Estimates, from a fitted model

Columns: ML-estimated high-frequency permittivity; ML-estimated thermal conductivity [W m⁻¹ K⁻¹]; ML-estimated Young's modulus [GPa]; ML-estimated bulk modulus B [GPa]; ML-estimated Debye temperature [K]
Ti0.2Tb0.8O1.9: 4.68, 1.83, 213, 172, 440
Hg2SrTe3: 10.7, 0.491, 38.7, 32.5, 140
IrCo4P12: 19.3, 20.6, 299, 178, 610
ZrPCl: 7.2, 5.3, 57, 32.0, 270
Sn0.89Cu0.11N2: 7.4, 20.0, 206, 154, 480
SiV4S8: 11.3, 2.15, 109, 85, 400
DyTlTe0.16Se1.84: 8.0, 0.83, 58, 40.6, 180
Li6Mo2PtCl6O26: 3.10, 1.42, 36.3, 24.8, 280
Zn2Si: 15.8, 8.5, 125, 77, 410
TlGa5S8: 5.4, 1.14, 54, 37.9, 260
Sb3N5: 8.2, 11.4, 105, 59, 320
SrCr2Te4: 10.7, 1.44, 56, 45.2, 200
Al0.05In0.95N: 6.7, 38.0, 151, 133, 400
CoF (cobalt monofluoride): 3.34, 12.2, 88, 105, 370
KCr0.98Al0.02S2: 6.0, 2.85, 90, 63, 360
SrAgF3: 2.28, 1.19, 57, 63, 270
Tl3NiTe6: 20.5, 2.00, 31.9, 31.2, 130
Cs2AuF5: 2.26, 0.78, 19.9, 17.4, 140
RbGaO2: 2.90, 4.24, 85, 74, 340
NCl3 (nitrogen trichloride): 3.45, 1.58, 11.4, 6.8, 160
MgFe2S4 (Fd-3m): 8.2, 3.70, 68, 69, 340
InBiTeSe2: 15.3, 0.57, 40.0, 35.9, 160
NSe: 5.6, 3.32, 20.5, 12.8, 170
BiCuO(AsO4): 4.13, 2.42, 82, 57, 310